Surrogate-model predictions

ML-estimated HSE06 run on monoclinic HfO2, Al_Hf-Na_Hf complex finished: binding energy of the -4 complex = -0.1 eV